Estimates from a network trained on simulations for materials that may not exist (not first-principles results).

Crystal	Space group	Functional	Remark	Result
(201) Ca₅Zn₆ surface	Cmmm, No. 65	ML-RPBE	-	adsorption energy of atomic hydrogen at the GGA-RPBE level -0.36 eV
Ge2O3(IrO3)	Cm	ML-r2SCAN meta-GGA	-	ΔH_f -1.37 eV/atom
Au (001)/LaPO₄ (010)	-	ML-r2SCAN+rVV10	this method failed a lab check	interface separation energy 0.53 J/m2
GeAsSe (001) (Pnna)/NiSi (111) (Pnma) junction	-	ML-r2SCAN+rVV10	this method failed a lab check	work of separation per unit area 1.21 J/m2